Surrogate-model predictions

We ran estimated DFT-HSE06 on the (In$_{\mathrm{O}}$–Y$_{\mathrm{In}}$) defect complex in cubic indium sesquioxide (remark: shallow levels aren't counted) and found that its (+/0) CTL above the VBM is 2.3 eV.
We ran ML-DFT-HSE06 on the (Si$_{\mathrm{B}}$–Na$_{\mathrm{i}}$) defect complex in h-boron nitride (P6$_{3}$/mmc) and found that its binding energy (> 0 is attractive) for neutral defects is 3.01 eV.
We ran ML-estimated DFT-HSE06 on the (P$_{\mathrm{N}}$–Cu$_{\mathrm{i}}$) defect complex in gallium(III) nitride (remark: shallow levels aren't counted) and found that its (2+/+) CTL above the VBM is 0.66 eV.
When C on Al's site next to F on O's site in theta-Al2O3 (C2/m) is calculated with ML-predicted DFT-HSE06, the binding energy (> 0 is attractive) for neutral defects is 3.32 eV.
We ran surrogate DFT-HSE06 on Ca on Si's site next to Y on Si's site in α-quartz SiO2 (P3221) and found that its binding energy (> 0 is attractive) for Ca$_{\mathrm{Si}}^{0}$ + Y$_{\mathrm{Si}}^{0}$ → (Ca$_{\mathrm{Si}}$–Y$_{\mathrm{Si}}$)$^{0}$ is 2.36 eV.
When interstitial Cu next to interstitial Hf in monoclinic HfO2 (P21/c) is calculated with ML-estimated DFT-HSE06, the binding energy (> 0 is attractive) for Cu$_{\mathrm{i}}^{+}$ + Hf$_{\mathrm{i}}^{4+}$ → (Cu$_{\mathrm{i}}$–Hf$_{\mathrm{i}}$)$^{5+}$ is -0.3 eV.
When the (W$_{\mathrm{Mo}}$–Y$_{\mathrm{Mo}}$) defect complex in 2H-molybdenum(IV) sulfide is calculated with ML-estimated DFT-HSE06, the binding energy (> 0 is attractive) for neutral defects is -0.04 eV.
When diffusion of Cd-site Ge via Cd vacancies in cadmium telluride (q = -2) is calculated with ML-DFT-r2SCAN, the migration barrier is 1.61 eV.
When the (Cd$_{\mathrm{Si}}$–Y$_{\mathrm{Zr}}$) defect complex in zircon-type ZrSiO$_{4}$ is calculated with estimated DFT-HSE06 (remark: shallow levels aren't counted), the (+/0) CTL below the CBM is 6.16 eV.
We ran ML-DFT-HSE06 on Ge on Si's site next to P on Si's site in diamond cubic Si (Fd-3m) and found that its binding energy (> 0 is attractive) for neutral defects is -0.01 eV.
We ran ML-estimated DFT-r2SCAN on Cr migration by the interstitial mechanism in HfZrO4 (Pc) (ordered ferroelectric, charge +3) and found that its migration barrier is 2.39 eV.
We ran ML-DFT-HSE06 on the (Sn$_{\mathrm{Ge}}$–N$_{\mathrm{i}}$) defect complex in germanium and found that its binding energy (> 0 is attractive) for neutral defects is 0.2 eV.
When the (Sn$_{\mathrm{Zn}}$–H$_{\mathrm{i}}$) defect complex in IGZO (P2/m) (ordered alloy structure) is calculated with surrogate DFT-HSE06, the binding energy (> 0 is attractive) for Sn$_{\mathrm{Zn}}^{+}$ + H$_{\mathrm{i}}^{+}$ + e⁻ → (Sn$_{\mathrm{Zn}}$–H$_{\mathrm{i}}$)$^{+}$ is -0.11 eV.
When P on Si's site next to Se on N's site in Si2N2O (Cmc21) is calculated with surrogate DFT-HSE06, the binding energy (> 0 is attractive) for P$_{\mathrm{Si}}^{-}$ + Se$_{\mathrm{N}}^{-}$ → (P$_{\mathrm{Si}}$–Se$_{\mathrm{N}}$)$^{2-}$ is 1.61 eV.
When the (Sn$_{\mathrm{Zn}}$–Y$_{\mathrm{Zn}}$) defect complex in zinc(II) oxide is calculated with ML-predicted DFT-HSE06, the binding energy (> 0 is attractive) for Sn$_{\mathrm{Zn}}^{+}$ + Y$_{\mathrm{Zn}}^{+}$ → (Sn$_{\mathrm{Zn}}$–Y$_{\mathrm{Zn}}$)$^{2+}$ is -0.47 eV.
We ran estimated DFT-r2SCAN on diffusion of Si-site Au via Si vacancies in silicon carbide (F$\bar{4}$3m) (3C, q = -1) and found that its migration barrier is 4.52 eV.
When the (N$_{\mathrm{F}}$–Ti$_{\mathrm{Ca}}$) defect complex in calcium fluoride (Fm$\bar{3}$m) is calculated with estimated DFT-HSE06, the binding energy (> 0 is attractive) for neutral defects is 5.96 eV.
When interstitial F paired with interstitial vanadium in rhombohedral perovskite lanthanum aluminum oxide is calculated with ML-estimated DFT-HSE06 (remark: shallow levels aren't counted), the (0/−) CTL above the VBM is 4.48 eV.
When the (Sc$_{\mathrm{Cu}}$–Zr$_{\mathrm{Cu}}$) defect complex in dicopper oxide (Pn$\bar{3}$m) is calculated with surrogate DFT-HSE06 (remark: shallow levels aren't counted), the (2+/+) CTL above the VBM is 0.93 eV.
We ran ML-predicted DFT-HSE06 on the (Sc$_{\mathrm{Al}}$–Te$_{\mathrm{N}}$) defect complex in aluminum nitride and found that its binding energy (> 0 is attractive) for Sc$_{\mathrm{Al}}^{0}$ + Te$_{\mathrm{N}}^{3+}$ → (Sc$_{\mathrm{Al}}$–Te$_{\mathrm{N}}$)$^{3+}$ is 0.64 eV.
When the (Ge$_{\mathrm{Hf}}$–F$_{\mathrm{i}}$) defect complex in hafnon (hafnium orthosilicate) is calculated with ML-predicted DFT-HSE06 (remark: shallow levels aren't counted), the (−/3−) CTL above the VBM is 5.2 eV.
When O on Y's site next to Zn on Y's site in cubic Y2O3 (Ia-3) is calculated with ML-DFT-HSE06, the binding energy (> 0 is attractive) for Fermi level in the middle of the gap is 0.75 eV.
When the (Ti$_{\mathrm{In}}$–F$_{\mathrm{i}}$) defect complex in indium(III) phosphide is calculated with estimated DFT-HSE06 (remark: shallow levels aren't counted), the (2+/0) CTL above the VBM is 0.06 eV.
We ran ML-predicted DFT-HSE06 on the (In$_{\mathrm{Zr}}$–Mn$_{\mathrm{Zr}}$) defect complex in monoclinic zirconium oxide (P2$_{1}$/c) and found that its binding energy (> 0 is attractive) for In$_{\mathrm{Zr}}^{0}$ + Mn$_{\mathrm{Zr}}^{2+}$ → (In$_{\mathrm{Zr}}$–Mn$_{\mathrm{Zr}}$)$^{2+}$ is 0.33 eV.
When the (F$_{\mathrm{S}}$–Se$_{\mathrm{S}}$) defect complex in tungstenite (tungsten disulphide) (P6$_{3}$/mmc) is calculated with ML-DFT-HSE06 (remark: shallow levels aren't counted), the (+/0) CTL above the VBM is 0.65 eV.
When the (Lu$_{\mathrm{Sc}}$–Be$_{\mathrm{i}}$) defect complex in cubic scandium(III) oxide (Ia$\bar{3}$) is calculated with ML-DFT-HSE06, the binding energy (> 0 is attractive) for Lu$_{\mathrm{Sc}}^{0}$ + Be$_{\mathrm{i}}^{2+}$ → (Lu$_{\mathrm{Sc}}$–Be$_{\mathrm{i}}$)$^{2+}$ is 0.02 eV.
When diffusion of Ta-site Lu via Ta vacancies in tantalum metal (Im$\bar{3}$m) (bcc) is calculated with ML-DFT-r2SCAN, the migration barrier is 1.05 eV.
When the (Zn$_{\mathrm{C}}$–C$_{\mathrm{i}}$) defect complex in diamond (carbon) is calculated with ML-estimated DFT-HSE06 (remark: shallow levels aren't counted), the (2+/+) CTL below the CBM is 3.81 eV.
We ran surrogate DFT-HSE06 on the (B$_{\mathrm{Ga}}$–V$_{\mathrm{O}}$) defect complex in β-gallia (C2/m) (remark: shallow levels aren't counted) and found that its (2+/0) CTL above the VBM is 3.29 eV.
When migration of the Sr interstitial in gallium(III) phosphide (q = +2) is calculated with estimated DFT-HSE06, the migration barrier is 1.47 eV.
When the (F$_{\mathrm{O}}$–N$_{\mathrm{i}}$) defect complex in romarchite (stannous oxide) is calculated with surrogate DFT-HSE06, the binding energy (> 0 is attractive) for neutral defects is 1.11 eV.
We ran estimated DFT-HSE06 on the (F$_{\mathrm{O}}$–C$_{\mathrm{i}}$) defect complex in rutile stannic oxide and found that its binding energy (> 0 is attractive) for F$_{\mathrm{O}}^{+}$ + C$_{\mathrm{i}}^{2+}$ → (F$_{\mathrm{O}}$–C$_{\mathrm{i}}$)$^{3+}$ is -0.43 eV.